As for S8Ru11, its ML-estimated melting point is 2128 kelvin.
The tabulated ML-estimated melting temperature of orthorhombic Li2MgSnS4 (lithium magnesium tin sulfide) [Pmn21] is 1600 K.
As a reference point, orthorhombic K2BiCl5 (potassium bismuth chloride) (Pnma) has an ML-estimated melting point of 627 kelvins.
The room-temperature ML-estimated melting temperature of Cl25Mn2Nd3Rb12 comes to 840 kelvins.
Zr2Ge2PtC (ML-estimated fusion temperature: 2000 K)
# ML-estimated temperature of fusion of Sn2SbO2Br3: 702 kelvin
Lab notebook, p. 12: Li2GeS3, ML-estimated melting point T_m = 1400 kelvins